compound	symmetry	system	method	remark	result
BiGaO₃	#36	O-on-Bi antisite (O(Bi))	ML-HSE06	further charges may be stable	transition level above valence band (+1/0) 0.85 eV
FeH₄ISr	#1	-	ML-r2SCAN	-	electron effective mass 6.0 m_e
GaIn₂Sr₆	#69	-	ML-r2SCAN	-	predicted band gap 0.00 eV
Li2BiInS4	P2/c	-	ML-r2SCAN	-	electronic permittivity 8.3